Estimates for ideal, clean interfaces

Pd13Te3 (100) (Fd-3m)/TaS2 (0001) (P6_3/mmc) interface; ML-r2SCAN+rVV10; work of separation: 1.43 J/m²
W (100) (Im-3m)/Ag3Sn (100) (Pmmn) interface; ML-r2SCAN+rVV10; work of separation: 3.2 J/m²